ML estimates for possibly hypothetical materials.

amorphous Ga85Mg15 oxide; an ML model of a learned potential; density 4.10 g/cm³
amorphous (SiO2)0.56(MgO)0.297(Al2O3)0.143; an ML model of a learned potential; density 2.53 g/cm³
amorphous Si0.74Mg0.26O0.982N0.506; an ML model of a learned potential; density 2.68 g/cm³
amorphous Si0.54Al0.24La0.22O0.941N0.553; an ML model of a learned potential; density 3.80 g/cm³
amorphous Ga11Si16Te73; an ML model of a learned potential; density 4.86 g/cm³
amorphous S28As33Se39; an ML model of a learned potential; density 3.65 g/cm³
amorphous Al0.56Si0.38Ti0.06O1.546N0.116; an ML model of a learned potential; density 2.68 g/cm³
amorphous As50Ga6Mg2Se34Te8; an ML model of a learned potential; density 4.56 g/cm³
amorphous As26Sb19Si19Te36; an ML model of a learned potential; density 4.99 g/cm³
amorphous Sb84Ta16 oxide; an ML model of a learned potential; density 4.83 g/cm³
amorphous (SiO2)0.667(Sc2O3)0.235(MgO)0.099; an ML model of a learned potential; density 2.83 g/cm³
amorphous (Al2O3)0.5(Ta2O5)0.195(SiO2)0.186(SrO)0.119; an ML model of a learned potential; density 4.32 g/cm³
amorphous Ga16Sb24Te60; an ML model of a learned potential; density 5.68 g/cm³
amorphous (Y2O3)0.411(SiO2)0.45(Ta2O5)0.14; an ML model of a learned potential; density 5.05 g/cm³
amorphous Ga29Si15Se56; an ML model of a learned potential; density 4.09 g/cm³
amorphous Sc52As48 oxide; an ML model of a learned potential; density 3.84 g/cm³
amorphous Ga11Sb45Se4S40; an ML model of a learned potential; density 4.70 g/cm³
amorphous Ge29As13Te34Se24; an ML model of a learned potential; density 4.83 g/cm³
amorphous Si3As5Sb5S87; an ML model of a learned potential; density 2.29 g/cm³
amorphous (Ta2O5)0.29(SiO2)0.551(Al2O3)0.094(Sc2O3)0.065; an ML model of a learned potential; density 4.45 g/cm³
amorphous As57Zn43 oxynitride with 9% N; an ML model of a learned potential; density 4.07 g/cm³
amorphous (MgO)0.71(SiO2)0.26(TiO2)0.03; an ML model of a learned potential; density 2.86 g/cm³
amorphous (SiO2)0.578(TiO2)0.311(Al2O3)0.111; an ML model of a learned potential; density 2.64 g/cm³
amorphous Si48Y32Ta20 oxide; an ML model of a learned potential; density 4.38 g/cm³